# Predictions of a model fitted to DFT

Q: What does ML-r2SCAN+U+rVV10 give for rhombohedral CuFHO (space group R3m)?
A: The E(next same-spin CB) − E(lowest CB) is 1.27 eV.